# Estimates from a network trained on simulations

ML-r²SCAN+rVV10 run on Nb(110) on top of MoO2(100) (tugarinovite structure) (remark: this method failed a lab check) finished: work of separation = 3.04 J m⁻²
ML-r2SCAN run on Hg3Mo3O13Ge (01-1) surface in P-1 finished: VBM depth below vacuum = 7.49 eV
ML-r²SCAN+rVV10 run on ordered ZnTe0.25S0.75 in R3m finished: κ_L (avg., isotopically pure, 300 K, r2SCAN-BTE) = 12.4 W/m-K
ML-r²SCAN+rVV10 run on KB5C in P31 finished: G = 140 GPa
ML-r2SCAN run on potassium calcium chloride (K6CaCl8) in Fm-3m finished: formation energy = -2.36 eV atom⁻¹
ML-r²SCAN with HSE06 band edges run on TaMgS3F in P-1, sulfur vacancy (V_S) (remark: further charges may be stable) finished: ε(0/-) − E_v = 2.24 eV
ML-r²SCAN+rVV10 on a learned potential's paths run on GeSb4Te7 (GST147) in P-3m1, Ge_i diffusion, ion charge: 2, path: the easiest finished: activation energy for migration = 0.88 eV
ML-r²SCAN+rVV10 run on Ba6RhAs2I3 in C2/m finished: formation energy = -1.49 eV atom⁻¹
ML-r²SCAN+rVV10 run on Ti-Hg compound TiHg2 in P4/m finished: estimated bandgap = 0.00 eV
an ML model of a dielectric-dependent hybrid with spin–orbit coupling run on Sr0.5Pb0.5HfO3/K0.5Na0.5SbO3 on LaScO3(001) (remark: this method failed a lab check) finished: barrier height for electrons going from Sr0.5Pb0.5HfO3 to K0.5Na0.5SbO3 = -3.36 eV
ML-r²SCAN with HSE06 band edges run on NaPbB5O9 in P21/c, N on O's site, in the growth that favours it most (remark: further charges may be stable) finished: E_form (E_F at midgap) = 1.62 eV
ML-GW (G0W0 from r²SCAN) run on NbKTeO6 in Ima2 finished: estimated bandgap = 4.92 eV